Estimates, from a fitted model

# ML-estimated band gap E_g [eV]; ML-estimated optical dielectric constant
Ce3HfO8 = 3.0 5.4
GeSe0.3S1.7 = 3.0 5.1
KHgBTe3 = 1.5 7.0
Tl2CdHg4Te8 = 0.59 13.1
copper diiodide = 1.5 6.9
Cs7RbGe2O8 = 3.9 3.02
Na2Al1.9Ga0.1SnS6 = 2.9 4.02
Ba5Na3Ga3Te18P10 = 1.2 8.2
K2CsAs = 0.9 6.4
BaCaSe3 = 1.9 5.7
LaGdSSeO = 2.6 6.2
K0.2Cs0.8Au = 2.1 6.5
Ga3AlSb4 = 1.0 12.9
KNdZnS3 = 3.1 4.79
Gd2Ti0.96Zr0.04ZnO6 = 3.7 4.77
F0.4H1.6 (space group P63/mmc) = 11.7 1.80
KZn2BCl2S3 = 4.9 3.39
Mg4ZrBr3N3 = 3.2 4.47
K2Rb3Tl2ReCl15 = 2.1 3.14
YbTaS4 = 1.7 8.3
CsHoMg2Se2S2 = 3.2 4.58
BaZn(SiO3)2 = 5.7 2.85
Cs2Pt2.8Fe0.2S4 = 1.5 6.0
SiCl6O11 = 4.1 3.26